Values estimated by a neural network for materials that may not exist (not calculations).

When Pu2AlAs2 in P4/mbm is calculated with ML-r2SCAN, the reflectivity for light of wavelength 450 nm is 43.3 %.